Estimated by a model fitted to DFT

Within surrogate r2SCAN+rVV10, Im-3m W(110) on F-43m SiGe(110) (remark: this method failed a lab check: work of separation) is found to have a work of separation of 3.85 J/m².

Within surrogate r2SCAN+rVV10, Fm-3m CaS(100) on F-43m ZnS(100) is found to have a work of separation of 0.6 J/m².

the TiB(001)/LuNbO$_4$(110) interface was studied in surrogate r2SCAN+rVV10 (remark: this method failed a lab check: work of separation), where its work of separation equals 2.58 J/m².

P-3m1 CaMg2As2(0001) on I4/mmm Ca4P2O(001) was studied in surrogate r2SCAN+rVV10, where its work of separation equals 0.9 J/m².

Within surrogate r2SCAN+rVV10, the MoP(0001)/ScAl$_3$(111) interface is found to have a work of separation of 4.2 J/m².

Within surrogate r2SCAN+rVV10, P42/mnm RuO2(101) on I41/amd NbBO4(110) (remark: this method failed a lab check: work of separation) is found to have a work of separation of 1.43 J/m².

Within surrogate r2SCAN+rVV10, Li(110) on CoO-terminated delafossite-type PtCoO$_2$(01$\bar{1}$1) (remark: this method has passed no lab check, and failed one on pairs that react) is found to have a work of separation of 2.66 J/m².

Fdd2 Ba3P4(010) on R-3m KPrO2(10-14) was studied in surrogate r2SCAN+rVV10, where its work of separation equals 0.45 J/m².